Rough figures, taken from calculations and perturbed at random

diamond cubic Si (Fd-3m), Sn on Si's site next to interstitial N / approximate hybrid DFT (HSE06) / transition level above valence band (0/-1) 0.78 eV
alpha-gallium nitride, complex formed by Fe on the Ga site and B on the Ga site / approximate hybrid DFT (HSE06) / transition level above valence band (0/-1) 2.73 eV
B4 zinc oxide, complex formed by Mg on the Zn site and Ag on the Zn site / approximate hybrid DFT (HSE06) / transition level above valence band (0/-1) 1.35 eV
baddeleyite (zirconia), complex formed by N on the O site and Mg on the Zr site / approximate hybrid DFT (HSE06) / transition level above valence band (0/-3) 3 eV
monoclinic HfO2 (P21/c), W on Hf's site next to Zr on Hf's site / approximate hybrid DFT (HSE06) / transition level above valence band (0/-1) 5.13 eV
InGaZnO₄ (IGZO) (P2/m, #10), Li on the Zn site, an ordered alloy / approximate hybrid DFT (HSE06) / transition level above valence band (+1/0) 0.67 eV
wurtzite AlN (P63mc), O on N's site / approximate hybrid DFT (HSE06) / transition level above valence band (+1/-1) 5.31 eV
rhombohedral LaAlO3 (R-3c), Ca on La's site next to N on O's site / approximate hybrid DFT (HSE06) (remark: the host may rearrange around Ca_La–N_O(+1)) / transition level above valence band (+2/+1) 1.2 eV
cubic diamond (carbon), C vacancy / approximate hybrid DFT (HSE06) / transition level above valence band (-1/-2) 4.64 eV
HfSiO4 (I41/amd), vacancy of O next to a vacancy of Si / approximate hybrid DFT (HSE06) (remark: v_O–v_Si can rearrange into a lower defect) / transition level above valence band (-2/-3) 6.56 eV
2H-molybdenum disulfide, complex formed by P on the S site and Nb on the Mo site / approximate hybrid DFT (HSE06) / transition level above valence band (0/-1) 0.26 eV